At the ML-r2SCAN meta-GGA level, ScNb2Pd3 [P4/mmm] shows a cohesive energy of 5.38 eV/atom.
According to ML-r2SCAN meta-GGA, a neutral Cu-site vacancy (V_Cu) in triclinic CuGeF6 [P-1, triclinic] (copper-rich environment) has a change of net moment of 0.99 μB.
At the ML-r2SCAN meta-GGA level, tetragonal tantalum vanadium germanide TaV2Ge [P4/mmm, tetragonal] shows a largest spin moment within a sphere of 0.84 μB.
At the ML-r2SCAN meta-GGA level, tetragonal Sc5NbGa3GeRh [P4/nmm, tetragonal] shows a net magnetic moment of 0.001 μB per atom.
According to ML-r2SCAN meta-GGA, tetragonal silver titanium oxide Ag5TiO4 [P4/mmm, tetragonal] has a volume of 14.2 Å³ per atom.
At the ML-r2SCAN shifted to the HSE06 gap level, BaInAsO6 [P312] shows a birefringence at long wavelengths of 0.072.
At the ML-r2SCAN meta-GGA level, Mg33Ge3IrPt2 [P312] shows an interband ε2 (3 eV) of 8.0.
At the ML-r2SCAN meta-GGA level, hexagonal intermetallic Sc4Al4CoPt [P-62m, hexagonal] shows a Young's modulus of 140 GPa.